Estimates for ideal, clean interfaces

Task: estimate the ML-r2SCAN+rVV10 result for an AlSb(110)/AgAlSe2(103) stack.
Answer: work of separation 0.75 J/m²

Q: What does ML-r2SCAN+rVV10 give for Pm-3m SrTl(110) on Fd-3m Si(100) (remark: this method failed a lab check: work of separation)?
A: The work of separation is 2.15 J/m².